Estimates, from a fitted model

For each compound: ML-estimated Debye temperature θ_D [K]; ML-estimated bulk modulus [GPa]; ML-estimated tensile modulus [gigapascals]; ML-estimated enthalpy of formation ΔH_f [eV/atom]
Pr6TeBr10 is 162 25 30.9 -1.99
Lu₀.₇Sc₀.₃MnSi (space group Pnma, no. 62) is 367 110 170 -0.64
HfFeNi2 is 324 160 173 -0.38
Nb₃MgC (space group Pm3̄m, no. 221) is 359 160 210 -0.34
LaGe3 is 288 67 97 -0.58
CoSeS is 395 90 147 -0.49
TiV2Al4 is 602 130 218 -0.33
Ir0.551C0.029Rh0.36Se2 (space group Pa-3) is 243 120 120 -0.42
Sn₂LaCu is 252 72 85 -0.61
NbB2Rh2 is 400 280 317 -0.60
Al2Bi2Pd is 192 56 64 -0.24
RhAl₂ is 467 150 206 -0.82
Ni₂Sc₀.₉₄Sn₀.₀₆Si is 447 150 185 -0.74
Si0.8Sn0.2C is 851 200 377 -0.17
Pt₂PbMg is 188 130 101 -0.51
Hf₀.₃₂Ta₀.₆₈ is 191 150 117 -0.05